Properties predicted by machine learning for materials that may not exist:

Au substituting for Cu (AuCu) in Cu₂InAlS₄ (copper indium aluminum sulfide) (space group I-4) (in the growth that favours it most) was studied in ML-r2SCAN with HSE06 band edges (remark: further charges may be stable), where its formation energy with Fermi level in mid gap equals 0.34 eV. Er substituting for Hg (ErHg) in HgZnS₂ (mercury zinc sulfide) (space group P-4m2) (in the growth that favours it most) was studied in ML-r2SCAN with HSE06 band edges (remark: further charges may be stable), where its formation energy with Fermi level in mid gap equals 0.73 eV. Within ML-r2SCAN with HSE06 band edges, K substituting for Ca (KCa) in calcium gallium sulfide (space group Fddd) (in the growth that favours it most) (remark: further charges may be stable) is found to have a formation energy with Fermi level in mid gap of -0.05 eV. Pr on Ca's site in Ca3As2 (space group Ia-3) (in the growth that favours it most) was studied in ML-r2SCAN with HSE06 band edges (remark: further charges may be stable), where its formation energy with Fermi level in mid gap equals 0.25 eV.